# A fitted model's guesses for possibly hypothetical materials

ML-r2SCAN+rVV10 run on InPdS3Ti (P2_1/m) finished: resistivity times mean free path = 38 ×10⁻¹⁶ Ω m²
ML-DFT-r2SCAN run on SrAg3In2 (P63/mmc) finished: resistivity times mean free path = 15 ×10⁻¹⁶ Ω m²
ML-DFT-r2SCAN run on Rh3Sn4Ti (Immm) finished: resistivity times mean free path = 23 ×10⁻¹⁶ Ω m²
ML-DFT-r2SCAN run on Sc12Co6Ge (Im-3) finished: resistivity times mean free path = 55 ×10⁻¹⁶ Ω m²
ML-DFT-r2SCAN run on Ca4Sc6Ti9Nb13 (F-43m) finished: resistivity times mean free path = 29 ×10⁻¹⁶ Ω m²
ML-DFT-r2SCAN run on Ag2Ca7Pt2 (Imm2) finished: resistivity times mean free path = 25 ×10⁻¹⁶ Ω m²
ML-DFT-r2SCAN run on Ta4Ga3Ir24Rh6 (Pmm2) finished: resistivity times mean free path = 14 ×10⁻¹⁶ Ω m²
ML-DFT-r2SCAN run on ThMgTa2Cu2Ir15 (P4/mmm) finished: resistivity times mean free path = 10 ×10⁻¹⁶ Ω m²
ML-DFT-r2SCAN run on Cu2Ge2Ni13Se4Te4 (P6_3mc) finished: resistivity times mean free path = 22 ×10⁻¹⁶ Ω m²
ML-DFT-r2SCAN run on LaSY (R3m) finished: resistivity times mean free path = 43 ×10⁻¹⁶ Ω m²
ML-DFT-r2SCAN run on AgIn8Sc5 (I-4) finished: resistivity times mean free path = 30 ×10⁻¹⁶ Ω m²
ML-DFT-r2SCAN run on NiRhSc2 (P4/mmm) finished: resistivity times mean free path = 10 ×10⁻¹⁶ Ω m²
ML-DFT-r2SCAN run on Pd2Pt9Sb (P4/mmm) finished: resistivity times mean free path = 10 ×10⁻¹⁶ Ω m²
ML-r2SCAN+rVV10 run on Ba3Cu2Sb4 (C2/m) finished: resistivity times mean free path = 118 ×10⁻¹⁶ Ω m²
ML-DFT-r2SCAN run on Ga3Mg2Pt4 (P3m1) finished: resistivity times mean free path = 14 ×10⁻¹⁶ Ω m²
ML-DFT-r2SCAN run on Pd3GaMg2 (P4/mmm) finished: resistivity times mean free path = 9 ×10⁻¹⁶ Ω m²
ML-DFT-r2SCAN run on Ba2InLaPd6 (P4/mmm) finished: resistivity times mean free path = 33 ×10⁻¹⁶ Ω m²
ML-r2SCAN+rVV10 run on Bi5Ca2Ge (Cmmm) finished: resistivity times mean free path = 13 ×10⁻¹⁶ Ω m²
ML-DFT-r2SCAN run on CuMnSi2Y (I-4m2) finished: resistivity times mean free path = 18 ×10⁻¹⁶ Ω m²
ML-DFT-r2SCAN run on B4LaTi2 (Immm) finished: resistivity times mean free path = 15 ×10⁻¹⁶ Ω m²
ML-r2SCAN+rVV10 run on Fe2O2Sm5 (Fmmm) finished: resistivity times mean free path = 42 ×10⁻¹⁶ Ω m²
ML-r2SCAN+rVV10 run on As8CuIn7Ni8 (Pnma) finished: resistivity times mean free path = 24 ×10⁻¹⁶ Ω m²
ML-DFT-r2SCAN run on CaLu2Te4V (P4/mmm) finished: resistivity times mean free path = 40 ×10⁻¹⁶ Ω m²
ML-DFT-r2SCAN run on Ag21Cu3Fe14LaPa14 (P4/mmm) finished: resistivity times mean free path = 25 ×10⁻¹⁶ Ω m²